# Estimates from a network trained on simulations for known or invented materials (not calculations)

Calculations on monoclinic Cs3Rb2GdMo4O16 (space group C2/c, monoclinic) with ML-r²SCAN shifted to the HSE06 gap yield a direct absorption edge (α = 10 μm⁻¹) of 5.9 eV.

Calculations on rhombohedral Rb3In3NpO8 (space group R-3m, rhombohedral) with ML-r²SCAN+rVV10 shifted to the HSE06 gap yield a direct absorption edge (α = 10 μm⁻¹) of 5.3 eV.

Calculations on triclinic MgZnV(PO4)2H2 (space group P-1, triclinic) with ML-r²SCAN+U shifted to the HSE06 gap yield a direct absorption edge (α = 10 μm⁻¹) of 7.0 eV.

Calculations on monoclinic Cs3Co2F7 (space group C2, monoclinic) with ML-r²SCAN+U shifted to the HSE06 gap yield a direct absorption edge (α = 10 μm⁻¹) of 7.1 eV.

With ML-r²SCAN+rVV10 shifted to the HSE06 gap, we obtain for Cs3K5Cl8 (space group R-3m) a direct absorption edge (α = 10 μm⁻¹) of 7.1 eV.

With ML-r²SCAN+U shifted to the HSE06 gap, we obtain for KMo3F8 (space group P-3m1) a direct absorption edge (α = 10 μm⁻¹) of 4.8 eV.

With ML-r²SCAN shifted to the HSE06 gap, we obtain for monoclinic sodium orthotantalate (space group C2/m, monoclinic) a direct absorption edge (α = 10 μm⁻¹) of 6.2 eV.

Calculations on rhombohedral zinc orthoborate (space group R-3c, rhombohedral) with ML-r²SCAN+rVV10 shifted to the HSE06 gap yield a direct absorption edge (α = 10 μm⁻¹) of 6.5 eV.

With ML-r²SCAN shifted to the HSE06 gap, we obtain for monoclinic InV3O9 (space group C2/c, monoclinic) a direct absorption edge (α = 10 μm⁻¹) of 4.5 eV.

Calculations on monoclinic Cs3AsI6 (space group P21/c, monoclinic) with ML-r²SCAN+rVV10 shifted to the HSE06 gap yield a direct absorption edge (α = 10 μm⁻¹) of 3.1 eV.

Calculations on tetragonal Ba6Al2Si4Br8O13 (space group P4212, tetragonal) with ML-r²SCAN shifted to the HSE06 gap yield a direct absorption edge (α = 10 μm⁻¹) of 6.7 eV.

Calculations on tetragonal La2Hf3ScF21 (space group I4cm, tetragonal) with ML-r²SCAN shifted to the HSE06 gap yield a direct absorption edge (α = 10 μm⁻¹) of 9.4 eV.

Calculations on Ca4HfN4 (space group P-1) with ML-r²SCAN shifted to the HSE06 gap yield a direct absorption edge (α = 10 μm⁻¹) of 3.3 eV.

Calculations on RbBiZnS3 (space group Cmcm) with ML-r²SCAN+rVV10 shifted to the HSE06 gap yield a direct absorption edge (α = 10 μm⁻¹) of 3.1 eV.

With ML-r²SCAN shifted to the HSE06 gap, we obtain for rhombohedral lanthanum rhodate (space group R3c, rhombohedral) a direct absorption edge (α = 10 μm⁻¹) of 2.6 eV.

With ML-r²SCAN+rVV10 shifted to the HSE06 gap, we obtain for triclinic C10H8ClN3O2Zn (space group P-1, triclinic) a direct absorption edge (α = 10 μm⁻¹) of 4.2 eV.

With ML-r²SCAN shifted to the HSE06 gap + spin-orbit coupling, we obtain for orthorhombic strontium bromide (space group Pbca, orthorhombic) a direct absorption edge (α = 10 μm⁻¹) of 6.2 eV.

Calculations on monoclinic KCoHP3O10 (space group C2, monoclinic) with ML-r²SCAN+U shifted to the HSE06 gap yield a direct absorption edge (α = 10 μm⁻¹) of 3.1 eV.

With ML-r²SCAN shifted to the HSE06 gap, we obtain for Be5GaSiGe4N11 (space group P-1) a direct absorption edge (α = 10 μm⁻¹) of 5.9 eV.

Calculations on CsRb5F6 (space group C2/m) with ML-r²SCAN shifted to the HSE06 gap yield a direct absorption edge (α = 10 μm⁻¹) of 8.6 eV.

With ML-r²SCAN shifted to the HSE06 gap, we obtain for rhombohedral Li2BiB5O10 (space group R-3, rhombohedral) a direct absorption edge (α = 10 μm⁻¹) of 5.9 eV.

With ML-r²SCAN shifted to the HSE06 gap, we obtain for monoclinic Bi4TeO7 (space group C2/m, monoclinic) a direct absorption edge (α = 10 μm⁻¹) of 3.0 eV.

With ML-r²SCAN+rVV10 shifted to the HSE06 gap, we obtain for triclinic C7H11MnN5O7 (space group P-1, triclinic) a direct absorption edge (α = 10 μm⁻¹) of 5.3 eV.

Calculations on monoclinic Si9H9N5O3 (space group Cc, monoclinic) with ML-r²SCAN+rVV10 shifted to the HSE06 gap yield a direct absorption edge (α = 10 μm⁻¹) of 5.2 eV.

Calculations on trigonal MgBe4Se2S3 (space group P3m1, trigonal) with ML-r²SCAN+rVV10 shifted to the HSE06 gap yield a direct absorption edge (α = 10 μm⁻¹) of 5.4 eV.

With ML-r²SCAN+U shifted to the HSE06 gap, we obtain for rhombohedral K2MnVF6 (space group R3, rhombohedral) a direct absorption edge (α = 10 μm⁻¹) of 6.4 eV.

With ML-r²SCAN+U shifted to the HSE06 gap, we obtain for orthorhombic NiCo2Ge2O8 (space group Imm2, orthorhombic) a direct absorption edge (α = 10 μm⁻¹) of 3.6 eV.

With ML-r²SCAN shifted to the HSE06 gap, we obtain for monoclinic CsPbAsO4 (space group P21/m, monoclinic) a direct absorption edge (α = 10 μm⁻¹) of 5.1 eV.

With ML-r²SCAN shifted to the HSE06 gap, we obtain for Zn4Be3Si3O13 (space group P-43n) a direct absorption edge (α = 10 μm⁻¹) of 6.8 eV.

Calculations on K2PaNpN4 (space group P2/m) with ML-r²SCAN shifted to the HSE06 gap yield a direct absorption edge (α = 10 μm⁻¹) of 3.0 eV.

Calculations on tetragonal mercury thiogallate (space group I-4, tetragonal) with ML-r²SCAN+rVV10 shifted to the HSE06 gap yield a direct absorption edge (α = 10 μm⁻¹) of 3.6 eV.

Calculations on TlZnAsF6 (space group Fdd2) with ML-r²SCAN shifted to the HSE06 gap yield a direct absorption edge (α = 10 μm⁻¹) of 6.1 eV.